| Compound | Symmetry | Case | Method | Remark | Result |
|---|---|---|---|---|---|
| glassy Te76In24 | - | - | ML-r2SCAN+rVV10 | a learned potential made the glass | density 5.75 g/cm³ |
| amorphous Zr86Al8Sc6 oxynitride with 50% N | - | - | ML-r2SCAN with HSE06's shift | a learned potential made the glass; this method failed a lab check | predicted Tauc gap 3.04 eV |
| P63/mmc GaSe(0001) on I4/mmm Bi2O2Se(101) | - | - | ML-r2SCAN+rVV10 | this method failed a lab check | work of separation 0.27 J/m² |
| Cu3InHfS4 | P21/m | - | ML-r²SCAN | - | mean electron mass 0.82 m_e |
| CdS0.125Te0.875/MgTe on CdTe(110) | - | - | ML-HSE06 with spin–orbit coupling | this method failed a lab check | electron barrier from the first layer into the second 1.19 eV |
| TbFeGe3 | Cmmm | - | ML-r²SCAN | - | phonon-limited resistivity at 300 K 67 μΩ cm |
| amorphous Si61Al19Ba12B8 oxynitride with 48% N | - | - | ML-r2SCAN+rVV10 | a learned potential made the glass | density 3.17 g/cm³ |
| δ-Ni3Sb | - | (010)-oriented surface | ML-r²SCAN | - | surface energy 1.38 J/m2 |
| Cs2ScZr5C8 | P-3m1 | - | ML-r2SCAN+rVV10 | - | bulk modulus 104 GPa |
| Sb2CdSe2S2 | R-3m | (01-15)-oriented surface | ML-r2SCAN+D4 | - | ionization energy 5.11 eV |
| YAlO3(110)/cubic La2O3(110) interface | - | - | ML-r2SCAN+rVV10 with HSE06 band edges | - | valence offset (film less substrate) -0.76 eV |
| SiC (silicon carbide) | P3m1 | Al_Si | ML-r2SCAN with HSE06 band edges | further charges may be stable | transition level above valence band (+1/0) 0.03 eV |